# Values estimated by a neural network (not calculations)

ML-DFT (r2SCAN) run on interface between ZrOs2 and GaAs(110) finished: interfacial energy = 0.63 J m⁻²
ML-DFT (r2SCAN) run on interface between Cr3Si and AlSb(110) finished: interfacial energy = 2.02 J m⁻²